Machine-learning estimates, not calculations

## diamond cubic Si, Ga on Si's site next to Se on Si's site
ML-HSE06 results
neutral-state association energy: 1.89 eV

## 4H-SiC, As on Si's site next to Y on Si's site
surrogate HSE06 results
binding energy (positive if they attract) (between neutral defects): 2.87 eV

## polar orthorhombic HfO2, Cu on the Hf sublattice immediately neighbouring substitutional Al on the Hf site
ML-estimated HSE06 results
complex binding energy for total charge -4: 0.02 eV